Estimates from a network trained on simulations for real and hypothetical materials (not calculations)

formula; space group; case; functional; result
RbLi2NbPRhO8; R3; at 300 K; ML-r2SCAN meta-GGA; lattice thermal conductivity κl in the absence of isotopic disorder 3.5 W/(m·K)
Ga7InO12; P-1; -; ML-r2SCAN meta-GGA; average lattice thermal conductivity κL at room temperature without isotope scattering (Boltzmann transport equation, r2SCAN) 10.4 W/(m·K)
PbRhH2F8; C2/m; at 300 K; ML-r2SCAN+rVV10; lattice thermal conductivity κl in the absence of isotopic disorder 1.15 W/(m·K)
strontium hydroxide bromide; I-4; at T = 300 K; ML-r2SCAN+U; lattice thermal conductivity κl in the absence of isotopic disorder 1.54 W/(m·K)
BaSr3Fe6O10; C2; at 300 K; ML-r2SCAN meta-GGA; lattice thermal conductivity κl in the absence of isotopic disorder 1.87 W/(m·K)
NaScSi2O6; C2/c; at T = 300 K; ML-r2SCAN meta-GGA; lattice thermal conductivity κl in the absence of isotopic disorder 4.9 W/(m·K)
NaLi2PSe4; C2; at 300 K; ML-r2SCAN meta-GGA; lattice thermal conductivity κl in the absence of isotopic disorder 0.71 W/(m·K)
Ag2Al2Te3S; C2; at T = 300 K; ML-r2SCAN+rVV10; lattice thermal conductivity κl in the absence of isotopic disorder 0.91 W/(m·K)